Machine-learning estimates, not calculations

compound  symmetry  case  functional  remark  result
HfZrO4  Pc  Ge on Zr's site next to Ta on Hf's site, an ordered alloy  surrogate HSE06  -  energy gain upon Ge_Zr(+1) + Ta_Hf(+1) → Ge_Zr–Ta_Hf(+2) 0.07 eV
sinoite (Si2N2O)  -  Be on Si's site next to Sc on Si's site  ML-predicted HSE06  -  pair binding energy at total charge -2 0.06 eV
zircon-type HfSiO4  -  Na on Hf's site next to Zr on Si's site  surrogate HSE06  -  binding energy for Na_Hf(-1) + Zr_Si(0) → Na_Hf–Zr_Si(-1) 0.6 eV
β-Ga2O3  C2/m  lanthanum at a gallium site paired with a nitrogen atom occupying an oxygen site  estimated HSE06  shallow levels aren't counted  transition level above valence band (+4/+3) 0.83 eV
InGaZnO4  P2/m  complex of Si in place of one Zn atom and a V_Zn vacancy, an ordered alloy  ML-HSE06  -  charge-conserving binding energy for Si_Zn(+2) + v_Zn(-1) → Si_Zn–v_Zn(+1) 1.29 eV
CaF2  Fm-3m  S_F with a neighbouring V_F in charge state -2, fluorite-type  ML-estimated r2SCAN  -  migration enthalpy 2.87 eV
alpha-Al2O3  R-3c  C_Al-W_Al pair  ML-estimated HSE06  shallow levels aren't counted  thermodynamic +4/+3 level above the valence band 2.19 eV
β-Si3N4  -  Mg substituting for Si paired with a Fe interstitial  ML-estimated HSE06  shallow levels aren't counted  +2/+1 level, VBM-referenced 0.53 eV
MgO  Fm-3m  Sb migration by the interstitial mechanism, rock-salt, charge +1  ML-r2SCAN  -  diffusion barrier 0.94 eV
TiO2  -  interstitially diffusing W in charge state +2, anatase  ML-predicted r2SCAN  -  migration barrier 1.73 eV
monoclinic HfO2  -  N_O-Sc_Hf pair  ML-HSE06  -  binding energy with the Fermi level at the conduction band's bottom -0.4 eV
ZnS  F-43m  W_Zn-V_Zn pair, q = -2, zinc-blende  ML-estimated HSE06  -  hopping barrier for long-range diffusion 1.82 eV
zinc-blende ZnSe  -  As on Zn's site next to interstitial H  surrogate HSE06  -  charge-conserving binding energy for As_Zn(-1) + H_i(+1) → As_Zn–H_i(0) 1.51 eV
fluorite CeO2  -  Sr substituting for Ce next to Sr substituting for Ce  estimated HSE06  shallow levels aren't counted  transition level for -1/-2 relative to the VBM 1.03 eV
zincite (ZnO)  -  complex of gallium replacing a zinc atom and a Zn_O substitution  estimated HSE06  -  binding energy with pair and constituents neutral 0.58 eV
zircon, ZrSiO4  -  complex of one Sn atom in place of a host Si atom and the Cd-on-Si substitution at nearest-neighbour separation  ML-estimated HSE06  -  binding energy associated with Cd_Si(-2) + Sn_Si(-2) → Cd_Si–Sn_Si(-4) -0.92 eV